Learned estimates of DFT results for materials that may not exist (not calculations).

At the ML-r²SCAN+rVV10 level, Ni(001) on a N-ended Ta₂N(0001) substrate (remark: this method failed a lab check) shows a W_sep of 3.11 J/m2.
At the ML-r²SCAN+rVV10 with HSE06 band edges level, europium incorporated on the hafnium sublattice (Eu_Hf) in HfRb₂As₂S₆ (P3̄, No. 147) (in the growth that favours it most) (remark: further charges may be stable) shows a formation energy ΔE_f with the Fermi level at the center of the bandgap of 0.69 eV.
At the ML-r²SCAN level, a-SiO₂/(C,Tm)O_x/a-HfO₂ (C:Tm = 50:50 in the interlayer) (remark: a learned potential made the glass; this method failed a lab check; the HfO2 is largely crystalline) shows a threshold voltage shift ΔV_th of -0.335 V.
At the ML model of a learned potential level, amorphous As20Al9Se71 shows a volumetric mass density of 4.12 g/cc.
According to ML-r²SCAN, WZrSrO₆ (P312, No. 149) has a rigidity modulus of 44.1 GPa.
At the ML-r²SCAN+rVV10 level, F-43m ZnS(110) on Pmn21 Cu2CdGeS4(010) (remark: this method failed a lab check) shows a W_sep of 0.48 J/m2.
At the ML-r²SCAN+rVV10 with HSE06 band edges level, P on Se's site in Rb2Pd3Se4 (Fddd) (remark: further charges may be stable) shows a transition level ε(0/-) measured from the VBM of 0.83 eV.
According to ML-r²SCAN, the (0 1 0) surface plane of AlGaZnP₂S (Imm2, No. 44) has an IP of 5.74 eV.
At the ML-r²SCAN+rVV10 level, LiGeTe₂ (P2/m, No. 10) shows an ω_p of 2.47 eV.
At the ML-r²SCAN with HSE06 band edges level, an YGa₂/InGaAs₂(110) Schottky junction (remark: this method failed a lab check) shows an n-type Schottky barrier of -0.20 eV.
At the ML model of the study of a defect (r²SCAN, against HSE06's band edges, with one trapped carrier's self-interaction removed) level, silicon incorporated on the boron sublattice (Si_B) in RbSbB₂O₆ (Pmn2₁, No. 31) (remark: further charges may be stable) shows a ΔE_f of the defect at midgap under optimal growth conditions for its formation of 1.71 eV.
According to ML-r²SCAN, a-Zr₀.₅₄Si₀.₄₆ (remark: a learned potential made the glass) has a volumetric mass density of 5.52 g/cc.